ML estimates for materials that may not exist:

When LaY2Ga2 [Immm] is calculated with ML-r2SCAN, the ρ × λ (worst axis) is 43.2 ×10⁻¹⁶ Ω m².
When NdAlH₆ [R3̄m, no. 166] is calculated with ML-r2SCAN (remark: 4f levels left out), the estimated direct gap Eg^dir is 3.10 eV.
We ran ML-r2SCAN on Pt₆ZnIn [C2/m, no. 12] and found that its αs (opaque sample) is 33.8 %.
When TiV₂B₆ [P4₂nm, no. 102] is calculated with ML-r2SCAN, the luminous transmittance of a 10 nm thick film is 26.1 %.
When MgSbF [P21/m] is calculated with ML-r2SCAN+rVV10, the mean atomic volume is 19.0 Å³ per atom.
When Co₃TiS₅ [P2₁/c, no. 14] is calculated with ML-r2SCAN+rVV10, the mean atomic volume is 15.1 Å³ per atom.
We ran ML-r2SCAN+U on a neutral missing O atom in NaVO₃ [P2₁/c, no. 14] and found that its total magnetic moment difference (cell with one vacancy minus perfect cell) is 1.815 μB.
We ran ML-r2SCAN+rVV10 shifted to the HSE06 gap on Sn₂SiS₄ [P2₁/c, no. 14] and found that its index of refraction at 589 nm is 2.95.
We ran ML-r2SCAN on RaWO4 [I41/a] and found that its ΣI_IR is 3133 km/mol.
We ran ML-r2SCAN+rVV10 on SnC [P3̄m1, no. 164] and found that its cohesive energy of the solid is 5.41 eV per atom.
We ran ML-r2SCAN on YPd₂CoZn₄ [R3̄m, no. 166] and found that its reflectance at the local minimum of the reflection spectrum is 46.9 %.
We ran ML-r2SCAN on MnCoBi [F4̄3m, no. 216] and found that its reflectance at 650 nm is 46.1 %.